Surrogate-model predictions

Calculations on P42/mnm GeO2(100) on R-3m BaTiF6(11-20) with ML-predicted r²SCAN+rVV10 yield a work of separation of 0.3 J/m².
With ML-predicted r²SCAN+rVV10, we obtain for a film of orthorhombic ZrPtGe(001) on hexagonal PtSb(10-11) a work of separation of 2.9 J/m².
Calculations on a film of cubic Ag(111) on cubic Cs(100) with ML-predicted r²SCAN+rVV10 yield a work of separation of 0.8 J/m².
Calculations on a film of cubic ScAl$_3$(111) on monoclinic ScAl$_3$N$_4$(010) [wurtzite (11-20)] with ML-predicted r²SCAN+rVV10 (remark: this method failed a lab check: work of separation) yield a work of separation of 1.8 J/m².
With ML-predicted r²SCAN+rVV10, we obtain for a film of hexagonal Tm(0001) on orthorhombic BaAg$_2$(011) a work of separation of 1.7 J/m².
With ML-predicted r²SCAN+rVV10, we obtain for I4/mcm Hf2Si(001) on F-43m BN(110) (remark: this method failed a lab check: work of separation) a work of separation of 2.8 J/m².
With ML-predicted r²SCAN+rVV10, we obtain for Pm-3m ScPt(110) on Pnma Ca2Si(100) (remark: this method failed a lab check: work of separation) a work of separation of 1.4 J/m².
Calculations on a film of cubic Ir(111) on cubic SiC$_2$N$_4$(100) with ML-predicted r²SCAN+rVV10 (remark: this method failed a lab check: work of separation) yield a work of separation of 1.1 J/m².
Calculations on a film of cubic ErSb(100) on cubic KH(100) with ML-predicted r²SCAN+rVV10 (remark: this method failed a lab check: work of separation) yield a work of separation of 0.5 J/m².
Calculations on a film of hexagonal Tb(10-11) on cubic SrF$_2$(111) with ML-predicted r²SCAN+rVV10 (remark: this method failed a lab check: work of separation) yield a work of separation of 0.6 J/m².
Calculations on a film of orthorhombic Ag$_3$PS$_4$(100) on hexagonal CdS(10-10) with ML-predicted r²SCAN+rVV10 yield a work of separation of 0.7 J/m².
With ML-predicted r²SCAN+rVV10, we obtain for a film of trigonal Ti$_3$O(0001) on cubic K$_2$O(111) (remark: this method failed a lab check: work of separation) a work of separation of 0.6 J/m².
Calculations on a film of trigonal CaMg$_2$Bi$_2$(0001) on rhombohedral RbSmS$_2$(0001) with ML-predicted r²SCAN+rVV10 yield a work of separation of 0.2 J/m².
Calculations on a film of cubic AlAs(111)B on trigonal Ge$_2$As$_2$Te$_5$(0001) with ML-predicted r²SCAN+rVV10 yield a work of separation of 0.6 J/m².
Calculations on Fm-3m ZrO2(111) on Fm-3m PbSe(100) with ML-predicted r²SCAN+rVV10 yield a work of separation of 0.5 J/m².
Calculations on a film of hexagonal Hf(10-11) on cubic RuAl(100) with ML-predicted r²SCAN+rVV10 yield a work of separation of 6.7 J/m².
Calculations on a film of tetragonal Pt$_2$Si(100) on tetragonal AlGaAs$_2$(100) [zincblende (110)] with ML-predicted r²SCAN+rVV10 (remark: this method failed a lab check: work of separation) yield a work of separation of 2 J/m².
With ML-predicted r²SCAN+rVV10, we obtain for a film of monoclinic Li$_3$TaO$_4$(001) on orthorhombic Sr$_3$As$_4$(110) a work of separation of 0.7 J/m².
With ML-predicted r²SCAN+rVV10, we obtain for Ni(111) deposited on W$_2$C(111) (remark: this method has passed no lab check, and failed one on pairs that react) a work of separation of 3.8 J/m².
With ML-predicted r²SCAN+rVV10, we obtain for a film of orthorhombic Pd$_2$B(101) on orthorhombic Ta$_3$N$_5$(001) (remark: this method failed a lab check: work of separation) a work of separation of 2.1 J/m².
With ML-predicted r²SCAN+rVV10, we obtain for a film of orthorhombic ZrSi$_2$(001) on rhombohedral BaTiF$_6$(01-12) (remark: this method failed a lab check: work of separation) a work of separation of 0.8 J/m².
Calculations on P63/mmc Sr(10-10) on I41/amd Sn(100) with ML-predicted r²SCAN+rVV10 yield a work of separation of 1.6 J/m².
With ML-predicted r²SCAN+rVV10, we obtain for a film of tetragonal In(101) on orthorhombic Sb$_2$Se$_3$(100) (remark: this method failed a lab check: work of separation) a work of separation of 0.4 J/m².
Calculations on a film of cubic Ag(110) on tetragonal NdSF(001) with ML-predicted r²SCAN+rVV10 (remark: this method failed a lab check: work of separation) yield a work of separation of 1 J/m².
Calculations on a film of tetragonal ZrH$_2$(101) on cubic CdS(100) with ML-predicted r²SCAN+rVV10 (remark: this method failed a lab check: work of separation) yield a work of separation of 1.7 J/m².
With ML-predicted r²SCAN+rVV10, we obtain for a film of hexagonal Ho(0001) on hexagonal La(0001) a work of separation of 2.1 J/m².
With ML-predicted r²SCAN+rVV10, we obtain for a film of cubic RbHgF$_3$(110) on cubic Si(110) a work of separation of 2.9 J/m².
Calculations on Pm-3m VTc(110) on P4/nmm PbBrF(001) with ML-predicted r²SCAN+rVV10 (remark: this method failed a lab check: work of separation) yield a work of separation of 1 J/m².
Calculations on a film of tetragonal Gd$_2$BiO$_2$(001) on tetragonal V$_3$B$_2$(201) with ML-predicted r²SCAN+rVV10 yield a work of separation of 2.7 J/m².
With ML-predicted r²SCAN+rVV10, we obtain for a film of orthorhombic SrNbO$_3$(010) on tetragonal YSi$_2$(001) a work of separation of 2.3 J/m².
With ML-predicted r²SCAN+rVV10, we obtain for a film of hexagonal PtSn(10-10) on orthorhombic BaTiO$_3$(100) (remark: this method failed a lab check: work of separation) a work of separation of 1 J/m².
Calculations on a film of tetragonal Sn(100) on orthorhombic ZrGe$_2$(010) with ML-predicted r²SCAN+rVV10 yield a work of separation of 1.6 J/m².